Calculated results with some random noise added

monoclinic HfO2 (P21/c), Mg on Hf's site next to Sr on Hf's site by approximate HSE06 (remark: the host may rearrange around Mg_Hf–Sr_Hf(0); the host may rearrange around Sr_Hf(0)) -> pair binding energy (positive if bound) for neutral defects 1.17 eV